Estimates for ideal, clean interfaces

[surrogate r2SCAN+rVV10] Au(100) [Fm-3m] covered by FeCo(110) [Pm-3m]: work of separation = 3.39 J m-2